A fitted model's guesses:

Q: What does ML-DFT (r2SCAN) give for Rh$_{9}$Ni$_{7}$Zr$_{15}$ (R$\bar{3}$m)?
A: The largest principal plasma frequency is 2.68 eV.

Task: estimate the ML-r2SCAN+rVV10 result for Al$_{2}$Ag$_{2}$Te$_{3}$O (C2).
Answer: second-order elastic constant C$_{13}$ 41 GPa

Task: estimate the ML-DFT (r2SCAN) result for NaK$_{4}$F$_{5}$ (I4).
Answer: c-axis electron effective mass 0.55 m_e

Task: estimate the ML-r2SCAN shifted to the HSE06 gap result for InNaK$_{2}$O$_{3}$ (Cmme).
Answer: Abbe number 18.7

Q: What does ML-DFT (r2SCAN) give for Zn$_{4}$V$_{5}$Y$_{2}$ (Fmmm)?
A: The 400–700 nm absorption cross section per volume of a sphere in water in the small-particle limit is 13.2 μm²/μm³.

Task: estimate the ML-DFT (r2SCAN) result for Mg6Ni16As7 (Fm-3m).
Answer: 400–700 nm absorption cross section per volume of a sphere in water in the small-particle limit 18.8 μm²/μm³

Q: What does ML-DFT (r2SCAN) give for GdPtF7 (P21/c)?
A: The m$_{e}$* (DOS) is 9.4 m_e.

Q: What does ML-r2SCAN+rVV10 give for AsNbSe$_{4}$ (P2/m)?
A: The Im ε$_{inter}$ at ħω = 0.5 eV is 11.6.

Q: What does ML-DFT (r2SCAN) give for Ba2CaAl2Ga11Rh2 (P-4m2)?
A: The bulk modulus −V(∂P/∂V) is 66 GPa.

Task: estimate the ML-DFT (r2SCAN) result for Ce$_{5}$Ge$_{2}$Sb$_{2}$ (Cmce).
Answer: ρ$_{0λ}$ along the best axis 53.1 ×10⁻¹⁶ Ω m²

Task: estimate the ML-DFT (r2SCAN) result for SnRhAgS$_{4}$ (Cmmm).
Answer: F$_{vib}$ including zero-point energy at 1000 K -341 meV atom⁻¹

Task: estimate the ML-DFT (r2SCAN) result for As$_{4}$SeS$_{2}$ (R$\bar{3}$m).
Answer: reflectivity (550 nm) 54.4 %

Task: estimate the ML-DFT (r2SCAN) result for an AlIn$_{2}$Sb$_{3}$(100) slab (Cmc2$_{1}$) (from the bulk band edges).
Answer: EA 4.01 eV

Q: What does ML-DFT (r2SCAN) give for AgAuC$_{4}$N$_{4}$ (P2/c)?
A: The m$_{h}$* (DOS) is 6.0 m_e.

Q: What does ML-DFT (r2SCAN) give for Au$_{5}$WTi$_{2}$TaZrSe$_{4}$ (P4/mmm)?
A: The ρ$_{0λ}$ along the best axis is 18.8 ×10⁻¹⁶ Ω m².

Q: What does ML-r2SCAN+rVV10 give for La6Sb3P2Se (C2/m)?
A: The electronic DOS at the Fermi energy is 0.223 per eV per atom.